These calculated values have been blurred a little, so none is exact

Compound; Symmetry; Case; Theory; Remark; Result
rutile SnO₂; -; nitrogen–hydrogen defect pair (N_O–Hᵢ); approximate hybrid DFT (HSE06); -; charge-state transition level (+/0) referenced to the VBM 0.52 eV
InP (indium phosphide); -; silicon–vacancy defect pair (Si_In–V_In); approximate hybrid DFT (HSE06); Si_In–v_In can rearrange into a lower defect; acceptor ionization energy (0/-) 0.29 eV
monoclinic HfO₂; -; lanthanum–copper defect pair (La_Hf–Cuᵢ); approximate hybrid DFT (HSE06); -; charge-state transition level (0/2-) referenced to the VBM 4.71 eV
GaN (gallium nitride); -; carbon–nitrogen defect pair (C_Ga–Nᵢ); approximate hybrid DFT (HSE06); -; donor ionization energy (+/0) 1.97 eV
beta-Si₃N₄; -; oxygen–vacancy defect pair (O_N–V_Si); approximate hybrid DFT (HSE06); "the host may rearrange around O_N–v_Si(0); O_N–v_Si can rearrange into a lower defect; the host may rearrange around O_N(0); v_Si can rearrange into a lower defect"; association energy for neutral pair from neutral constituents (positive = bound) 5.75 eV
Al2O3; C2/m; As migration by the interstitial mechanism, θ-phase, charge -1; approximate hybrid DFT (HSE06); -; energy barrier for migration along [0 1 0] 0.05 eV
rhombohedral TaLiO₃; -; interstitial phosphorus diffusion, +5 charge state; approximate DFT (r2SCAN); "In r2SCAN a form with the displaced host atom further from the guest, or the host further rearranged, lies up to 1.1 eV below the lowest compact form; The lowest form's or the saddle's largest moves, in the smaller cell and then in HSE06, add up to over 0.8 Å, so HSE06's value is less sure"; E_m (3D) 2.74 eV
wurtzite AlN; P63mc; B on Al's site next to Ge on Al's site; approximate hybrid DFT (HSE06); -; association energy for B_Al⁰ + Ge_Al⁻ ⇌ (B_Al–Ge_Al)⁻ (positive = bound) 0.94 eV
zinc-blende SiC; -; vanadium atom occupying a silicon lattice site; approximate hybrid DFT (HSE06); -; charge-state transition level (+/0) referenced to the VBM 1.2 eV
Si; -; silver at a substitutional site (Ag_Si); approximate hybrid DFT (HSE06); -; charge-state transition level (+/0) referenced to the VBM -0.06 eV
Sc2O3; Ia-3; As migration by the interstitial mechanism, bixbyite, charge -1; approximate hybrid DFT (HSE06); -; E_m (3D) 1.15 eV
hexagonal BN; -; interstitial lithium diffusion, +1 charge state; approximate DFT (r2SCAN); -; E_mig within the (0 0 1) plane 0.6 eV
HfZrO₄ (hafnium zirconium oxide); Pc; lanthanum–nitrogen defect pair (La_Hf–N_O), long-range-ordered alloy; approximate hybrid DFT (HSE06); "La_Hf–N_O(+4) has rearranged away from the named sites; La_Hf–N_O(+4) may not be converged; the host may rearrange around N_O(+5); N_O(+5) may not be converged"; association energy for La_Hf⁻ + N_O⁵⁺ ⇌ (La_Hf–N_O)⁴⁺ (positive = bound) 1.49 eV
InGaZnO₄ (indium gallium zinc oxide); P2/m; aluminum–vacancy defect pair (Al_Zn–V_In), long-range-ordered alloy; approximate hybrid DFT (HSE06); "Al_Zn–v_In(+1) can rearrange into a lower defect; the host may rearrange around Al_Zn–v_In(+1); Al_Zn–v_In can rearrange into a lower defect; the host may rearrange around v_In(0)"; association energy for Al_Zn⁺ + V_In⁰ ⇌ (Al_Zn–V_In)⁺ (positive = bound) 0.05 eV
hexagonal La₂O₃; P3̄m1; vacancy–hydrogen defect pair (V_La–Hᵢ); approximate hybrid DFT (HSE06); "the host may rearrange around v_La–H_i(0); the host may rearrange around v_La(0)"; association energy for neutral pair from neutral constituents (positive = bound) 5.41 eV
HfSiO₄; I4₁/amd; boron–lanthanum defect pair (B_Si–La_Hf); approximate hybrid DFT (HSE06); the host may rearrange around B_Si–La_Hf(+1); association energy for E_F at the VBM (positive = bound) 1.1 eV